Estimated by a model fitted to DFT

{"compound": "wurtzite GaN", "space_group": "P63mc", "system": "O on N's site next to interstitial Mn", "method": "ML-estimated DFT-HSE06", "remark": "shallow levels aren't counted", "transition level above valence band (+2/+1) [eV]": 1.59}
{"compound": "HfZrO4", "space_group": "Pc", "system": "B on Hf's site next to Mn on Zr's site, an ordered alloy", "method": "surrogate DFT-HSE06", "binding energy (positive if they attract) (Fermi level at the conduction band's bottom) [eV]": -0.65}
{"compound": "alpha-Al2O3", "system": "Fe_Al-Vac_O", "method": "ML-DFT-HSE06", "binding energy (positive if they attract) (Fe_Al(-2) + v_O(0) → Fe_Al–v_O(-2)) [eV]": 1.64}
{"compound": "monoclinic HfO2", "space_group": "P2_1/c", "system": "Be_Hf-Nb_Hf", "method": "surrogate DFT-HSE06", "binding energy (positive if they attract) (Be_Hf(+1) + Nb_Hf(+1) → Be_Hf–Nb_Hf(+2)) [eV]": 0.17}
{"compound": "4H-silicon carbide", "space_group": "P6_3mc", "system": "complex formed by sulfur incorporated on the silicon sublattice and manganese incorporated on the carbon sublattice", "method": "estimated DFT-HSE06", "remark": "shallow levels aren't counted", "transition level above valence band (0/-1) [eV]": 2.66}
{"compound": "beta-Si3N4", "space_group": "P63/m", "system": "Ga on Si's site next to interstitial O", "method": "estimated DFT-HSE06", "remark": "shallow levels aren't counted", "transition level above valence band (+1/0) [eV]": 0.22}
{"compound": "α-quartz SiO2", "space_group": "P3221", "system": "As on O's site next to Cd on Si's site", "method": "surrogate DFT-HSE06", "binding energy (positive if they attract) (between neutral defects) [eV]": 5.19}
{"compound": "h-BN", "space_group": "P63/mmc", "system": "Fe on B's site next to Mg on B's site", "method": "surrogate DFT-HSE06", "remark": "shallow levels aren't counted", "transition level above valence band (0/-1) [eV]": 2.43}
{"compound": "diamond (C)", "system": "F_i-H_i", "method": "estimated DFT-HSE06", "remark": "shallow levels aren't counted", "transition level above valence band (0/-1) [eV]": 3.65}
{"compound": "monoclinic InGaZnO4", "space_group": "P2/m", "system": "Be_Ga-K_i, ordered alloy structure", "method": "ML-estimated DFT-HSE06", "binding energy (positive if they attract) (Fermi level at mid-gap) [eV]": 0.8}
{"compound": "ZnTe", "system": "vacancy-mediated Si diffusion on the Zn sublattice, charge state 0", "method": "surrogate DFT-HSE06", "migration barrier [eV]": 1.88}
{"compound": "Si", "system": "Ag diffusing interstitially, charge state 0", "method": "ML-DFT-HSE06", "migration barrier [eV]": 0.38}
{"compound": "rutile GeO2", "space_group": "P42/mnm", "system": "Mg on Ge's site next to Si on Ge's site", "method": "ML-estimated DFT-HSE06", "binding energy (positive if they attract) (Mg_Ge(+1) + Si_Ge(0) → Mg_Ge–Si_Ge(+1)) [eV]": 0.41}
{"compound": "rutile (TiO2)", "system": "Al_Ti-Na_Ti", "method": "ML-DFT-HSE06", "binding energy (positive if they attract) (Al_Ti(-1) + Na_Ti(-3) → Al_Ti–Na_Ti(-4)) [eV]": -0.09}
{"compound": "bromellite (BeO)", "system": "Ba_Be-Si_Be", "method": "ML-DFT-HSE06", "binding energy (positive if they attract) (Ba_Be(0) + Si_Be(0) → Ba_Be–Si_Be(0)) [eV]": 0.68}
{"compound": "Ge", "system": "Te_Ge-Zn_Ge", "method": "ML-DFT-HSE06", "binding energy (positive if they attract) (between neutral defects) [eV]": 2.95}
{"compound": "AlN", "system": "Mg_Al-Sn_Al", "method": "ML-predicted DFT-HSE06", "remark": "shallow levels aren't counted", "transition level below conduction band (0/-2) [eV]": 0.64}
{"compound": "beta-Ga2O3", "space_group": "C2/m", "system": "C on O's site next to Fe on Ga's site", "method": "ML-predicted DFT-HSE06", "binding energy (positive if they attract) (C_O(+4) + Fe_Ga(0) → C_O–Fe_Ga(+4)) [eV]": -0.02}
{"compound": "garnet Y3Al5O12", "space_group": "Ia-3d", "system": "Cr diffusing interstitially, charge state +1", "method": "ML-estimated DFT-r2SCAN", "migration barrier [eV]": 0.6}
{"compound": "2H-WSe2", "space_group": "P6_3/mmc", "system": "Sn_W-F_i", "method": "ML-predicted DFT-HSE06", "binding energy (positive if they attract) (Fermi level at the conduction band's bottom) [eV]": -0.71}
{"compound": "CaF2", "space_group": "Fm-3m", "system": "Br migration by the interstitial mechanism, fluorite-type, charge +3", "method": "estimated DFT-r2SCAN", "migration barrier [eV]": 1.83}
{"compound": "monoclinic ZrO2", "space_group": "P21/c", "system": "As on Zr's site next to Ti on Zr's site", "method": "ML-DFT-HSE06", "remark": "shallow levels aren't counted", "transition level above valence band (+2/+1) [eV]": 0.39}
{"compound": "GaP", "system": "As diffusing interstitially, charge state +1", "method": "estimated DFT-HSE06", "migration barrier [eV]": 0.77}